Calculated results with some random noise added

Task: estimate the approximate HSE06 result for Nb on Hf's site next to interstitial N in monoclinic HfO2 [P21/c] (remark: Nb_Hf–N_i can rearrange into a lower defect; N_i can rearrange into a lower defect).
Answer: binding energy (positive if they attract) (Nb_Hf(+1) + N_i(+3) → Nb_Hf–N_i(+4)) -0.13 eV

Q: What does approximate HSE06 give for vacancy-mediated Sn diffusion in SiC [F-43m] (3C, on Si's site, paired with a vacancy of Si, charge +1, unpaired electrons: 1)?
A: The rate-limiting migration barrier (in all three dimensions) is 7.65 eV.

Task: estimate the approximate HSE06 result for a complex of Ti on the Zr site and an O_i interstitial in monoclinic ZrO2 (remark: the host may rearrange around Ti_Zr–O_i(-3)).
Answer: energy of the -2/-3 transition above the valence band top 4.56 eV

Task: estimate the approximate HSE06 result for Hf substituting for Al paired with an Al vacancy in α-Al2O3 (remark: v_Al can rearrange into a lower defect).
Answer: energy gain upon Hf_Al(0) + v_Al(-3) → Hf_Al–v_Al(-3) 0.44 eV

Q: What does approximate HSE06 give for a complex of the Cd-on-Ga substitution and Mn on the Ga sublattice at nearest-neighbour separation in wurtzite GaN?
A: The binding energy (positive if they attract) (Fermi level at the conduction band's bottom) is -0.51 eV.

Q: What does approximate HSE06 give for a single Al atom replacing Si next to substitutional Se on the Si site in diamond cubic Si?
A: The stabilization energy of the pair in Al_Si(-1) + Se_Si(+2) → Al_Si–Se_Si(+1) is 1.03 eV.